Estimates, from a fitted model

# ML-estimated band gap [eV]; ML-estimated formation enthalpy [eV/atom]; ML-estimated melting point [kelvin]; ML-estimated thermal conductivity [W/(m K)]; ML-estimated Debye temperature θ_D [K]
Rb₃Tb₂Nd₀.₀₆Sm₀.₉₄S₆ 3.51 -2.12 1801 1.76 262
Tb₄Co₂WCr₂O₁₅ 1.87 -2.85 1919 1.91 431
MgAl₂S₂.₄Se₁.₆ (Pnma, No. 62) 3.80 -1.40 1408 2.20 342
TeHI₃ (Pm-3m, No. 221) 1.42 -0.10 452 0.68 118
K₂Zr₀.₇₅Ti₀.₂₅Cu₂S₄ 1.82 -1.24 1321 0.98 277
sodium lutetium iron oxide (Na₃LuFe₂O₆) 2.15 -2.23 1484 4.04 464
Bi2S0.4Se2.6 0.38 -0.30 971 0.90 181
Cs3Au1.73Sb0.27Br9 1.63 -1.11 677 0.412 107
barium praseodymium hafnium oxide (BaPr₄Hf₄O₁₅) 5.08 -3.80 2420 1.79 435
LiSc₀.₂₅Fe₀.₇₅Si₂O₆ 3.12 -2.81 1475 4.54 640
Ba₀.₀₃Ca₀.₉₇GeO₃ 4.54 -2.65 1749 4.30 675
GaSb₀.₈₈As₀.₁₂ 0.64 -0.23 984 11.1 277
Tl₂SbAs₂S₇ 1.85 -0.26 665 0.73 166
Zn₃BiAs₀.₄P₂.₆O₁₂ 3.96 -2.11 1216 1.58 395
zinc iron gallium oxide (ZnFe₁.₈₇Ga₀.₁₃O₄) 2.01 -1.79 1685 7.2 541
Ga₂Cu₂TeSe₃ 1.49 -0.52 1229 3.34 253
Lu₀.₉₉Pr₀.₀₁PO₄ (I4₁/amd, No. 141) 8.67 -3.39 1971 8.8 492
Li₂Cd₃(TeO₃)₄ 4.01 -1.41 1026 1.18 248
ZnSiAs₀.₁P₁.₉ 2.10 -0.42 1625 15.7 460
Ag₁.₇K₀.₃GeS₃ 2.16 -0.43 968 0.284 211
Sn₀.₂Ge₀.₈S 1.45 -0.39 847 0.96 253
SmClI₀.₁O₀.₉ 4.75 -3.36 1659 2.20 286
Cd2Os1.7Sb0.3O7 0.39 -1.30 1504 3.27 407
Cs₂SnI₂.₁Cl₃.₉ 2.50 -1.50 731 0.51 116